1. Co2Nb4Y2Ca3O18 in #12: ML-r2SCAN+U shifted to the HSE06 gap static electronic birefringence 0.052
2. CuTi2Ta intermetallic in #123: ML-r²SCAN Js 0.037 T
3. Gd6TeO12 in R-3: ML-r2SCAN shifted to the HSE06 gap direct absorption onset at α = 1 μm⁻¹ 4.90 eV
4. KY3H10 (potassium yttrium hydride) in #225: ML-r²SCAN highest LO frequency of the IR-active modes 1446 1/cm
5. LuAl2Zn2Ni2Pd2 in P4/mmm: ML-r²SCAN estimated Eg (with SOC) 0.00 eV
6. C36H28CrN2O2 in #2: ML-r2SCAN+rVV10 shifted to the HSE06 gap refractive index n (λ → ∞) 1.92
7. RaMnV2O8 in P312: ML-r2SCAN+U in-plane (ab) electron effective mass 7.6 m₀
8. Fe4Cr2O9 (iron chromium oxide) in #123: ML-r2SCAN+U modulus of elasticity 215 GPa
9. LaCo2PdTe6 (lanthanum cobalt palladium telluride) in #146: ML-r²SCAN MFA critical temperature Tc 237 K
10. Zr2WMn3 intermetallic in #166: ML-r²SCAN imaginary part of the dielectric constant at a wavelength of 633 nm 31.0
11. NaCuI3 (sodium copper iodide) in #14: ML-r2SCAN+rVV10 shifted to the HSE06 gap direct absorption onset at α = 1 μm⁻¹ 1.48 eV
12. Ge9YbSe6 in #87: ML-r2SCAN+rVV10 smallest principal Drude plasma energy ħω_p 1.00 eV
13. NiMg4Hf2Ca2N8 in #12: ML-r²SCAN elastic stiffness constant C44 109.5 GPa
14. Bi2SeS2 in #71: ML-r2SCAN+rVV10 and r2SCAN total integrated IR intensity 5291 km/mol
15. GaCdSbSe in #160, Ga-site Cr (Cr_Ga): ML-r2SCAN+rVV10 with HSE06 band edges (remark: further charges may be stable) donor ionization energy (+/0) 1.01 eV
16. BiLiSI2 in #156: ML-r2SCAN shifted to the HSE06 gap direct absorption onset at α = 1 μm⁻¹ 2.44 eV
17. Hg14H16N2O2 in #4: ML-r2SCAN+rVV10 crystal binding energy relative to isolated atoms 1.99 eV per atom
18. MgTiCoGa in F-43m: ML-r²SCAN largest squared electromechanical coupling factor for thickness-shear vibration 1.4 %
19. BaY3V4O16 in P-4m2: ML-r²SCAN elastic stiffness constant C11 200 GPa
20. LaFe2C2 (lanthanum iron carbide) in #139: ML-r²SCAN ρ0λ along the best axis 15.1 ×10⁻¹⁶ Ω m²
21. BaPdPt intermetallic in #187: ML-r²SCAN CIE 1976 lightness 71.8
22. In4Y4TeS3O24 in #142: ML-r²SCAN elastic stiffness constant C33 229 GPa
23. Cs3K2AgBi2 intermetallic in #166: ML-r2SCAN+SOC SOC-induced valence-band spin splitting 0.00 meV
24. In2Te5 in C2: ML-r2SCAN+rVV10 crystal binding energy relative to isolated atoms 2.79 eV per atom